Surrogate-model predictions for known or invented materials.

When hcp Tl(10-10) on a scheelite CaWO4(101) substrate is calculated with ML-r²SCAN+rVV10 with HSE06 band edges (remark: this method failed a lab check), the n-type Schottky barrier height is 1.68 eV.

When cubic LaTe(100) on an orthorhombic GaO2H(100) substrate is calculated with ML-r²SCAN+rVV10 with HSE06 band edges (remark: this method failed a lab check), the n-type Schottky barrier height is 0.24 eV.

When Fm-3m Pt(111) on I41/a BaMoO4(101) is calculated with ML-r²SCAN+rVV10 with HSE06 band edges (remark: this method failed a lab check), the n-type Schottky barrier height is 2.42 eV.

We ran ML-r²SCAN+rVV10 with HSE06 band edges on orthorhombic HfSi(210) on a tetragonal LaOF(101) substrate (remark: this method failed a lab check) and found that its n-type Schottky barrier height is 2.66 eV.

When hexagonal Ta4AlC3(0001) on a cubic Mg2Sn(110) substrate is calculated with ML-r²SCAN+rVV10 with HSE06 band edges (remark: this method failed a lab check), the n-type Schottky barrier height is -0.08 eV.

We ran ML-r²SCAN+rVV10 with HSE06 band edges on C15 ScNi2(111) on a cubic AlAs(111)A substrate (remark: this method failed a lab check) and found that its n-type Schottky barrier height is 0.73 eV.

We ran ML-r²SCAN+rVV10 with HSE06 band edges on pyrite-type PdSb2(111) on an InSe(0001) [P63/mmc] substrate (remark: this method failed a lab check) and found that its n-type Schottky barrier height is -0.13 eV.

We ran ML-r²SCAN+rVV10 with HSE06 band edges on fcc Ag(100) on a rhombohedral GeSb2Te4(0001) substrate (remark: this method failed a lab check) and found that its n-type Schottky barrier height is -0.16 eV.